Estimates, from a fitted model

# ML-estimated shear modulus [GPa]; ML-estimated volume per atom V₀ [Å³ per atom]; ML-estimated thermal conductivity [W m⁻¹ K⁻¹]; ML-estimated bulk modulus B [gigapascals]
SrFe(SiO3)2 | 54, 11.96, 3.13, 108
Im-3 Ba<sub>0.92</sub>Ni<sub>4</sub>Sb<sub>6.73</sub>Sn<sub>5.27</sub> | 45.4, 23.2, 16.5, 86
Sn<sub>3</sub>Cd<sub>2</sub>Ca<sub>3</sub>Se<sub>11</sub> | 16.2, 27.8, 0.80, 36.7
SrH<sub>2</sub>O<sub>2</sub> | 19.6, 11.96, 8.1, 31.8
Mo<sub>4</sub>NdNaO<sub>12</sub> | 49.1, 12.85, 2.30, 103
CoF | 34.1, 11.43, 12.2, 105
Nb<sub>2</sub>As<sub>0.66</sub>P<sub>0.34</sub>C | 131, 13.82, 27.2, 220
WS4 | 11.3, 22.9, 5.4, 18.3
Fm-3m Cd<sub>2</sub>Ge | 25.5, 22.8, 17.6, 59
Tm<sub>2</sub>Ba<sub>6</sub>Ge<sub>4</sub>O<sub>17</sub> | 47.0, 16.14, 2.08, 95
Cr2PbO4 | 51, 12.29, 3.38, 135
TiSmSi | 48.9, 21.1, 8.2, 80
La<sub>2</sub>C<sub>2.835</sub>N<sub>0.19</sub> | 42.4, 17.45, 2.47, 89
FeGd | 31.4, 21.0, 10.2, 60
Gd0.94P0.06 | 22.6, 32.0, 3.24, 40.2
Ce3HfSi5 | 56, 21.3, 5.1, 89
Zr<sub>0.95</sub>Ti<sub>0.05</sub>N<sub>0.935</sub> | 161, 12.01, 57, 235
P-6m2 AlNb<sub>4</sub>OB<sub>2</sub> | 133, 12.91, 25.0, 221
Ti5.108Ge2.0568Si0.1083Al0.727 | 76, 16.31, 7.5, 126
Cu<sub>9</sub>O<sub>29</sub>Pb<sub>2</sub>S<sub>6</sub> | 32.5, 12.07, 1.87, 65
MgEu<sub>2</sub>As<sub>2</sub> | 32.6, 26.9, 1.62, 49.5
Zr<sub>2.4</sub>Ni<sub>2</sub>Sn<sub>0.6</sub> | 53, 17.54, 11.7, 136
BaTm3Mn3Si4 | 51, 20.3, 2.53, 77
Re<sub>0.03</sub>Mo<sub>0.97</sub> | 127, 15.51, 120, 267
AlSiMo | 123, 14.27, 13.5, 175
Fe3PrO6 | 61, 12.04, 4.32, 154
Mg<sub>1.8</sub>Zn<sub>0.2</sub>Si<sub>0.49</sub>Sn<sub>0.5</sub>Bi<sub>0.01</sub> | 38.3, 23.0, 2.58, 49.3
V<sub>2</sub>Ni<sub>10</sub>Sm | 77, 12.49, 18.8, 174
EuCo<sub>0.8</sub>Ni<sub>1.2</sub>As<sub>2</sub> | 37.4, 17.23, 11.3, 57
BaS4Tb2 | 33.3, 25.5, 1.50, 65
Zn<sub>2</sub>AlDy<sub>2</sub> | 39.5, 21.5, 14.1, 68
Cu<sub>2</sub>Ga<sub>0.12</sub>Ge<sub>0.88</sub>Se<sub>3</sub> | 22.0, 21.7, 1.58, 48.3